These notes report only estimates from a machine-learned model of what the named methods would give, not calculations or measurements. Some random noise has been added.

If you need the pair binding energy (energy released on pairing) for neutral pair from neutral constituents for the titanium–scandium complex (TiZn–ScZn) in zinc blende ZnTe, ML-estimated HSE06 gives 0.6 eV.
ML-estimated HSE06 binding energy (positive if they attract) (between neutral defects) for the complex formed by a S substitutional on O and a Zn substitutional on Al in rhombohedral LAO (No. 167): 1.02 eV.
Based on ML-estimated HSE06, the binding energy E_b for neutral defects (isolated defects minus complex) for H on O's site next to interstitial O in ceria (CeO2) (Fm-3m) is estimated at 2.7 eV.
Next is a pair made of Sn on the Al site and Zr at an interstitial site (Sn_{Al}–Zr_{i}) in alpha-Al2O3 (R-3c), where ML-estimated HSE06 puts the binding energy (positive if they attract) (between neutral defects) at 1.7 eV.
Method: ML-estimated HSE06; property: binding energy (positive if they attract) (between neutral defects); structure: a pair made of Br substituting for N and S substituting for N in c-boron nitride; value: 0.8 eV.
Using ML-estimated HSE06, we find that the E_bind (positive means attraction) for neutral defects for the As-Zn pair (As_{O}–Zn_{i}) in bixbyite In2O3 (Ia-3, no. 206) is 1.52 eV.
This section concerns the (Crᵢ + Nb_{C}) complex in diamond (carbon), whose Eb (neutral defects, positive if bound) in ML-estimated HSE06 is 3.2 eV.
The value we adopt for the ML-estimated HSE06 binding energy (positive if they attract) (between neutral defects) of the aluminum–tungsten complex (Al_{i}–W_{Ga}) in gallium phosphide (GaP) is 1.8 eV.
Density functional theory with ML-estimated HSE06 puts the E_b (neutral pair from neutral constituents, positive if bound) for Mg on W's site next to Sb on W's site in 2H-WSe2 (P63/mmc) at 0.9 eV.
According to ML-estimated HSE06, the binding energy (positive if they attract) (between neutral defects) for the Mn–Ti complex (Mn_Sn–Ti_i) in rutile tin(IV) oxide equals about 4.0 eV.
Method: ML-estimated HSE06; property: binding energy Eb (positive if bound) for neutral pair from neutral constituents; structure: the Pt interstitial neighboring a Cl substitutional on N in zinc-blende boron nitride; value: 2.51 eV.
Evaluating the E_bind (neutral pair from neutral constituents, isolated defects minus complex) for niobium incorporated on the tin sublattice paired with arsenic incorporated on the oxygen sublattice in tetragonal tin(II) oxide with ML-estimated HSE06 gives about 1.2 eV.
